| crystal | space group | system | theory | remark | result |
|---|---|---|---|---|---|
| Al$_{2}$GeO$_{5}$ | #62 | Al$_{Ge}$ | ML-r2SCAN with HSE06 band edges | further charges may be stable | (0/-) level relative to the valence band maximum 1.7 eV |
| Ni3V on amorphous SiO2 | - | - | ML-r2SCAN | a learned potential made the glass; this method failed a lab check | effective work function 4.3 eV |